ML estimates.

CsYMo$_{2}$O$_{8}$ (cesium yttrium molybdenum oxide) (space group P2/c, #13), H substituting for O ($\mathrm{H_{O}}$), in the growth that favours it most; ML-r2SCAN with HSE06 band edges (remark: further charges may be stable); defect formation energy at mid-gap: 0.45 eV
Ba$_{2}$Ge (barium germanide) (space group Pnma, #62), Na substituting for Ba ($\mathrm{Na_{Ba}}$), in the growth that favours it most; ML-r2SCAN with HSE06 band edges (remark: further charges may be stable); defect formation energy at mid-gap: 0.29 eV
Lu$_{5}$GaS$_{9}$ (lutetium gallium sulfide) (space group P-1, #2), N interstitial ($\mathrm{N_{i}}$), in the growth that favours it most; ML-r2SCAN with HSE06 band edges (remark: further charges may be stable); defect formation energy at mid-gap: 2.92 eV
BaLaAuSeS$_{2}$ (space group Cmcm, #63), F substituting for S ($\mathrm{F_{S}}$), in the growth that favours it most; ML-r2SCAN+rVV10 with HSE06 band edges (remark: further charges may be stable); defect formation energy at mid-gap: 1.93 eV
C24H36N2NiO8 (space group P1), Cr on Ni's site, in the growth that favours it most; ML-r2SCAN with HSE06 band edges (remark: further charges may be stable); defect formation energy at mid-gap: 1.92 eV
Rb$_{2}$GeF$_{6}$ (rubidium hexafluorogermanate) (space group P6$_{3}$mc, #186), S substituting for F ($\mathrm{S_{F}}$), in the growth that favours it most; ML-r2SCAN+rVV10 with HSE06 band edges (remark: further charges may be stable); defect formation energy at mid-gap: 2.17 eV
Ca$_{2}$InNbO$_{6}$ (calcium indium niobium oxide) (space group P2$_{1}$/c, #14), Li substituting for Ca ($\mathrm{Li_{Ca}}$), in the growth that favours it most; ML-r2SCAN with HSE06 band edges (remark: further charges may be stable); defect formation energy at mid-gap: 0.44 eV
C12H24S4 (space group P21), S vacancy, in the growth that favours it most; ML-r2SCAN+rVV10 with HSE06 band edges (remark: further charges may be stable); defect formation energy at mid-gap: 1.36 eV